Surrogate-model predictions

surrogate r2SCAN+rVV10 run on tin(100) in contact with anti-rutile-type dititanium nitride (101) (remark: this method has passed no lab check, and failed one on pairs that react) finished: reversible work per unit area to separate the interface into two free surfaces = 2.5 J/m2
surrogate r2SCAN+rVV10 run on Na(110) on B-ended Ta2B(001) (CuAl2 structure) (remark: this method has passed no lab check, and failed one on pairs that react) finished: reversible work per unit area to separate the interface into two free surfaces = 1.5 J/m2
surrogate r2SCAN+rVV10 run on I4/mmm titanium trialuminide (001)/P6₃22 barium aluminate (0001) (remark: this method failed a lab check: work of separation) finished: work per unit area to separate the interface into two free surfaces = 1.6 J/m2
surrogate r2SCAN+rVV10 run on P4₁32 Nb₃Al₂C(100)/Fm-3m rubidium hexachlorostannate (100) (remark: this method failed a lab check: work of separation) finished: work per unit area to separate the interface into two free surfaces = 0.7 J/m2